Surrogate-model predictions

We ran ML-predicted r2SCAN+rVV10 on Li(100) deposited on Lu2Si2O7(010) (remark: this method failed a lab check: work of separation) and found that its interface separation energy is 1.45 J m-2.
When Fm-3m Au(110) on Pm-3m CuAu3(100) is calculated with ML-predicted r2SCAN+rVV10, the interface separation energy is 2.72 J m-2.
We ran ML-predicted r2SCAN+rVV10 on the Ni(001)–tugarinovite-type MoO2(100) interface (remark: this method has passed no lab check, and failed one on pairs that react) and found that its work of interfacial separation per unit area is 2.3 J m-2.
We ran ML-predicted r2SCAN+rVV10 on Pm-3n Mo3Si(100) on P213 CoSi(100) and found that its interface separation energy is 3.75 J m-2.
We ran ML-predicted r2SCAN+rVV10 on AuSn(10-10) deposited on TiO2(100) (P4_2/mnm) (remark: this method failed a lab check: work of separation) and found that its interface separation energy is 0.49 J m-2.
When Gd2BiO2(001) deposited on ZrNi3(10-10) is calculated with ML-predicted r2SCAN+rVV10, the interface separation energy is 2.88 J m-2.
We ran ML-predicted r2SCAN+rVV10 on Li2Se(111) deposited on K3Sb(10-10) and found that its interface separation energy is 0.33 J m-2.
When Zr(10-10) deposited on TaRu(101) is calculated with ML-predicted r2SCAN+rVV10, the interface separation energy is 4.14 J m-2.
We ran ML-predicted r2SCAN+rVV10 on BaSrTi2O6(100) [perovskite (110)] deposited on Si3Ge(112) [diamond structure (110)] and found that its interface separation energy is 1.89 J m-2.
When LaSn3(110) deposited on PbClF(001) is calculated with ML-predicted r2SCAN+rVV10 (remark: this method failed a lab check: work of separation), the interface separation energy is 0.57 J m-2.
When TaB(010) deposited on Nb2B3(111) is calculated with ML-predicted r2SCAN+rVV10, the interface separation energy is 4.62 J m-2.
When NbSe2(0001) deposited on ThN(111) is calculated with ML-predicted r2SCAN+rVV10, the interface separation energy is 2.56 J m-2.
We ran ML-predicted r2SCAN+rVV10 on Nb2GaC(10-10) deposited on LuNiSb(110) (remark: this method failed a lab check: work of separation) and found that its interface separation energy is 1.98 J m-2.
When hexagonal MoS2(0001) deposited on Si3Ge(110) [diamond structure (100)] is calculated with ML-predicted r2SCAN+rVV10, the interface separation energy is 0.38 J m-2.
We ran ML-predicted r2SCAN+rVV10 on the Ti(0001)–rutile-type SnO2(101) interface (remark: this method failed a lab check: a work of adhesion's change between two substrates) and found that its work of interfacial separation per unit area is 7.14 J m-2.
We ran ML-predicted r2SCAN+rVV10 on SiO2(110) (I-42d) deposited on Ge(111) and found that its interface separation energy is 1.35 J m-2.
When P63/mmc Hf3Al3C5(0001) on P-6m2 LiPd(10-11) is calculated with ML-predicted r2SCAN+rVV10, the interface separation energy is 3.01 J m-2.
When SrTe(100) deposited on Ca3PN(100) is calculated with ML-predicted r2SCAN+rVV10, the interface separation energy is 0.85 J m-2.
When the Sr(001)–Li-terminated γ-LiAlO2-type LiAlO2(101) interface is calculated with ML-predicted r2SCAN+rVV10 (remark: this method failed a lab check: a work of adhesion's change between two substrates), the work of interfacial separation per unit area is 0.71 J m-2.
When HgCdTe2(100) [zincblende (110)] deposited on K2S(110) is calculated with ML-predicted r2SCAN+rVV10, the interface separation energy is 0.39 J m-2.
We ran ML-predicted r2SCAN+rVV10 on TaP(101) deposited on BaH2(001) (remark: this method failed a lab check: work of separation) and found that its interface separation energy is 1.03 J m-2.
We ran ML-predicted r2SCAN+rVV10 on NbRu(110) deposited on ZrSi(010) and found that its interface separation energy is 4.65 J m-2.
When the Bi(0001)–FeB-type HfSi(111) interface is calculated with ML-predicted r2SCAN+rVV10 (remark: this method has passed no lab check, and failed one on pairs that react), the work of interfacial separation per unit area is 0.91 J m-2.
We ran ML-predicted r2SCAN+rVV10 on Pm-3m Ti3AlC(111) on P63/mmc Zr(0001) and found that its interface separation energy is 4.6 J m-2.